Machine-learning estimates, not calculations

* Zr3GeO8(101) (I-42m) covered by RuO2(100) (P4_2/mnm): surrogate r2SCAN+rVV10 (remark: this method failed a lab check: work of separation) work of interfacial separation 1.7 J/m²
* Fm-3m Co2FeAl(110) on Pmmn Cu3Al(100): surrogate r2SCAN+rVV10 work of interfacial separation 3.6 J/m²
* FePt(100) (P4/mmm) covered by Nb5Si3(110) (I4/mcm): surrogate r2SCAN+rVV10 work of interfacial separation 4.3 J/m²
* HgIn(01-12) (R-3m) covered by TaN(10-11) (P-62m): surrogate r2SCAN+rVV10 work of interfacial separation 1.6 J/m²
* NaTmS2(10-14) (R-3m) covered by YMg(110) (Pm-3m): surrogate r2SCAN+rVV10 (remark: this method failed a lab check: work of separation) work of interfacial separation 1.5 J/m²
* P41212 SiO2(100) on F-43m BeS(110): surrogate r2SCAN+rVV10 work of interfacial separation 2.1 J/m²
* LuRh2(111) (Fd-3m) covered by FePt(101) (P4/mmm): surrogate r2SCAN+rVV10 work of interfacial separation 4 J/m²
* Ho(10-11) (P6_3/mmc) covered by Ti5Si4(001) (P4_12_12): surrogate r2SCAN+rVV10 work of interfacial separation 3 J/m²
* RbSmO2(0001) (R-3m) covered by Na(111) (Im-3m): surrogate r2SCAN+rVV10 (remark: this method failed a lab check: work of separation) work of interfacial separation 0.2 J/m²
* BiVO4(010) (Pbcn) covered by ScB12(100) (Fm-3m): surrogate r2SCAN+rVV10 (remark: this method failed a lab check: work of separation) work of interfacial separation 1.8 J/m²
* La3TaO7(110) (Cmcm) covered by SrAgP(0001) (P6_3/mmc): surrogate r2SCAN+rVV10 work of interfacial separation 2.1 J/m²
* Nb2C(011) (Pnma) covered by Au(110) (Fm-3m): surrogate r2SCAN+rVV10 work of interfacial separation 3.1 J/m²